ML-r²SCAN predicts that Sr2ZnGe3 (113) (Fmmm) has a work function of 3.55 eV. ML-r²SCAN gives a Nb4N5/4H-SiC (000-1) Schottky contact an interface energy of 0.79 J/m². ML-r²SCAN+rVV10 predicts that Re (0001) in contact with B-terminated VB2 (0001) (remark: this method failed a lab check) has a work of separation of 5.10 J/m². ML-r²SCAN+rVV10 gives Ga2TeSe4 (I4/m) a mean electron effective mass of 0.35 m_e. ML-r²SCAN+rVV10 gives HfScGeRh (P63/mmc) an estimated band gap of 0.00 eV. ML-r²SCAN gives AgIn3 (Pm-3m) a mean linear thermal expansion at 300 K of 26.1 ppm/K. ML-HSE06 gives ordered CaHf0.5Ti0.5O3 (101) (P21/m) (from the bulk band edges) an ionization energy of 6.78 eV. ML-HSE06 predicts that Cs2Ca3NiTe3O12 (C2/c) has an electronic permittivity of 3.33. ML-r²SCAN gives Rh3Ga (331) (Fm-3m) an adsorption energy of CO by r2SCAN of -2.23 eV. ML-r²SCAN+rVV10 with HSE06 band edges predicts that Cmcm ZrSi2(010) on Cmcm InPO4(010) (remark: this method failed a lab check) has an electron barrier of 1.14 eV. ML-r²SCAN predicts that the (11-20) surface of LuPdSi (P63/mmc) has a surface energy of 1.53 J/m2. ML-r²SCAN gives Cu2BO3 (Cc) (remark: without LO-TO splitting) a highest zone-center phonon frequency of 1112 cm-1. ML-r²SCAN+rVV10 gives Sc3Sn2S3 (010) (Cm) a surface energy of 0.73 J/m2. ML-r²SCAN+rVV10 gives a-SiO2-Y2O3 (28.2 mol% Y2O3, balance SiO2) (remark: a learned potential made the glass) a formation energy of -3.38 eV/atom. ML-HSE06 with spin–orbit coupling gives the InAsP (P fraction 0.75)–GaAsSb (Sb fraction 0.8125) heterointerface grown on In0.3125Al0.6875P(001) (remark: this method failed a lab check) an electron barrier from the first layer into the second of 0.34 eV. ML-HSE06 gives Bi3CoTi4O14 (P212121) an estimated band gap of 3.12 eV. ML-r²SCAN+rVV10 gives a neutral Ge monovacancy (V(Ge)) in GeS2 (Ibam) (Ge-rich) a formation energy of 3.09 eV. ML-r²SCAN predicts that ZrGeO3 (Pnma) has a bulk modulus of 106 GPa. ML-r²SCAN+rVV10 predicts that a-B76H14Sc10 (mass density 1.583 g cm⁻³) (remark: a learned potential made the glass) has a formation energy of -0.05 eV/atom. ML-HSE06 gives a P monovacancy (V(P)) in Na5SiP3 (P21/c) (remark: further charges may be stable) a transition level above valence band (+1/0) of 1.55 eV. ML-r²SCAN+rVV10 predicts that a-Si0.79La0.21OxNy (N/(N+O) = 0.29) (remark: a learned potential made the glass) has a formation energy of -2.55 eV/atom. an ML model of a dielectric-dependent hybrid with spin–orbit coupling predicts that the β-(In0.125Ga0.875)2O3–β-AlGaO3 heterointerface grown on β-AlGaO3(010) (remark: this method failed a lab check) has an electron barrier from the first layer into the second of 1.46 eV. ML-r²SCAN gives Ti as a dilute alloying solute in 3C-Ag a heat of solution from its element of 0.60 eV. ML-r²SCAN gives La2Bi7O8F13 (Ibam) a mean electron effective mass of 1.97 m_e. ML-r²SCAN+rVV10 predicts that Os (0001) in contact with Sc2O3 (110) (remark: this method failed a lab check) has a work of separation of 1.53 J/m². ML-r²SCAN gives C21H15NS (P-1) a mean linear thermal expansion at 300 K of 22.3 ppm/K. an ML model of a dielectric-dependent hybrid with spin–orbit coupling predicts that β-Al1.25Ga0.75O3/β-Al0.75In0.25GaO3 on β-Ga2O3(001) (remark: this method failed a lab check) has an electron barrier from the first layer into the second of -0.66 eV. ML-r²SCAN+rVV10 with HSE06 band edges gives the Mo3Te4 (10-11)/GaP (110) contact (remark: this method failed a lab check) an electron barrier of 1.41 eV. ML-r²SCAN with HSE06 band edges gives a RhO2/InAlAs2 (001) Schottky contact (remark: this method failed a lab check) an electron barrier of 1.08 eV. ML-r²SCAN gives Al6GeTe3O20 (Cmmm) a shear modulus of 144 GPa. ML-r²SCAN+rVV10 with HSE06 band edges gives Sr3Ti2O7 (001) on top of CdSnP2 (100) a valence offset (film less substrate) of -2.01 eV. ML-r²SCAN predicts that W as a dilute alloying solute in Cu (Fm-3m) has a heat of solution from its element of 2.58 eV.